# Approximate values from a learned model for possibly hypothetical materials (not first-principles results)

Compound	Space group	System	Functional	Remark	Result
YCuOSe	P4/nmm	Y-site Nd (Nd_Y), in the growth that favours it most	ML-r²SCAN with HSE06 band edges	further charges may be stable	defect formation energy E^f for a mid-gap Fermi level 0.0 eV
Sr₂CuInO₄	P2₁/c	-	ML-r²SCAN	-	conduction-band effective mass 0.5 m_e
RbMnAs	P4/nmm	-	ML-r²SCAN+rVV10	without LO-TO splitting	highest Γ-point phonon frequency 222 cm^-1
Sr23Ca7Hf4Sc2O41	Cmmm	-	ML-r²SCAN	-	static εr 16
La₃CSb	P6₃/mmc	-	ML-r²SCAN, quasi-harmonic to first order	-	direction-averaged linear expansion coefficient αL(300 K) computed with the r2SCAN functional 11 10⁻⁶/K
InAs0.75P0.25/In0.125Ga0.875As on Ge(110)	-	-	ML-HSE06+SOC	this method failed a lab check	VBM of InAs₀.₇₅P₀.₂₅ relative to In₀.₁₂₅Ga₀.₈₇₅As 0.2 eV
YTi₂Ir₂	I4/mmm	-	ML-r²SCAN	-	enthalpy of formation -0.9 eV/atom
Zn2TeSe	Cm	Te on Se's site, in the growth that favours it most	ML-r²SCAN+rVV10 with HSE06 band edges	further charges may be stable	defect formation energy E^f for a mid-gap Fermi level 0.0 eV
C₂₀H₁₄N₄	P-1	C–H exchange defect, charge: 0	ML-r²SCAN	-	E_f (close antisite pair) 0.8 eV
Co₅₅Nb₃₆Ta₉ glass	-	-	ML-r²SCAN	a learned potential made the glass	E_form 0.1 eV/atom
Ba₂Cu₂SbAs	P-6m2	-	ML-r²SCAN+rVV10	-	enthalpy of formation -0.9 eV/atom
Mg₃Mn₂O₇	Cmc2₁	-	ML-r²SCAN	-	enthalpy of formation -2.5 eV/atom